Machine-learning estimates for known or invented materials.

Ca(111) on BaO(001) (rock salt structure) / ML-r²SCAN+rVV10 with HSE06 band edges / φ_Bn 0.05 eV
MnAl8Cr2Ga2 (space group P4mm) / ML-DFT-r2SCAN / plasma frequency 2.63 eV
Zn26SnTe27 (zinc tin telluride) (space group Cm) / ML-r²SCAN+rVV10 (remark: without LO-TO splitting) / top zone-centre optical mode 200 cm-1
Mn-W-Al compound Mn2WAl (space group P4/mmm), (102) slab / ML-DFT-r2SCAN / adsorption energy of CH3 calculated with the r²SCAN functional 0.01 eV
Zn0.375Cd0.625S/Si0.3125Ge0.6875 on GaAs(110) / ML-HSE06 + SOC (remark: this method failed a lab check) / hole barrier from Zn0.375Cd0.625S into Si0.3125Ge0.6875 -1.85 eV
amorphous Zr0.9Y0.1O1.42N0.35 on monolayer WS2 / ML-r²SCAN with hybrid band edges (remark: a learned potential made the glass; this method failed a lab check) / conduction band offset (Zr0.9Y0.1O1.42N0.35 relative to WS2) 1.51 eV
Ni2SiO4 (space group Pmma) / ML-DFT-HSE06 / predicted bandgap energy 4.58 eV
TlAlAs2S5 (space group P1), Tl–As antisite pair, charge: 0 / ML-r²SCAN+rVV10 / energy cost of swapping two nearby atoms 0.90 eV
Al4AsP3(100) (space group P-43m) / ML-DFT-r2SCAN / Cl adsorption energy (r2SCAN) -1.19 eV
Mg-Cu compound Mg5Cu (space group P4/mmm) / ML-DFT-r2SCAN / shear elastic modulus 24.1 GPa
SrAg2S2 (strontium silver sulfide) (space group Pnma), (001) slab, from the bulk band edges / ML-DFT-r2SCAN / ionisation energy 4.60 eV
film of YIr2 on InGaAs2(001) / ML-DFT-r2SCAN / interface energy 0.35 J/m²
W3ReSi8 (tungsten rhenium silicide) (space group Cmmm) / ML-DFT-r2SCAN / bulk modulus 240 GPa
Mg2HgO3 (magnesium mercury oxide) (space group Cc) / ML-DFT-r2SCAN / static dielectric constant ε_0 9.7
Ce(111) deposited on scheelite-structured SrMoO4(112) / ML-r²SCAN+rVV10 (remark: this method failed a lab check) / work of separation 1.65 J/m²
Zr12Nb7V (space group Pnna) / ML-DFT-r2SCAN / bulk modulus 109 GPa
Ca2BN2(110) (space group I4/mmm) / ML-DFT-r2SCAN / E_vac − E_F 2.12 eV
TbMn2O5 (terbium manganese oxide) (space group Pbam) / ML-r²SCAN+U / effective mass of electrons 4.9 m_0
monoclinic CuAl(001)/rhombohedral KSmS2(0001) junction / ML-r²SCAN+rVV10 (remark: this method failed a lab check) / work of separation 0.35 J/m²
Mg-Pd-Ga compound MgPd2Ga2 (space group I4/mmm) / ML-DFT-r2SCAN / predicted bandgap energy 0.00 eV
Sn2H9MnNO7P2 (space group P-1) / ML-r²SCAN+U+rVV10 / shear elastic modulus 11.6 GPa
Al (space group Fm-3m), dilute Pd impurity / ML-DFT-r2SCAN / solution energy E_sol (elemental solute reference) -1.48 eV
CuSbPd5O12 (space group P3m1) / ML-DFT-r2SCAN / formation enthalpy -0.65 eV atom⁻¹
Sr4Cd2N (space group Fd-3m) / ML-DFT-r2SCAN / shear elastic modulus 16.5 GPa
amorphous As–Sb–Se (9 at.% As, 15 at.% Sb and 76 at.% Se) / ML-DFT-r2SCAN (remark: a learned potential made the glass) / static dielectric constant 15.2
SiP3 (space group Pm) / ML-r²SCAN+rVV10 (remark: without LO-TO splitting) / top zone-centre optical mode 524 cm-1
HfNi2Ga on InAlAs2(001) / ML-DFT-r2SCAN / interface energy 0.55 J/m²
amorphous aluminum strontium oxide (Sr/(Al+Sr) = 0.11) / ML-r²SCAN+rVV10 (remark: a learned potential made the glass) / density (d) 3.29 g/cm^3
MgZnSe2 (space group I-42d), Al on Mg's site / ML-DD-RSH-CAM (remark: further charges may be stable) / (+1/0) CTL above the VBM 3.75 eV
Fe3CoNi6P8 (iron cobalt nickel phosphide) (space group P-1) / ML-DFT-r2SCAN / plasma frequency 2.45 eV
film of Gd on AlN(000-1) / ML-DFT-r2SCAN / interface energy 0.16 J/m²
K2Mg2Nb4O13 (space group C2/m) / ML-DFT-r2SCAN / m_h 7.7 m_0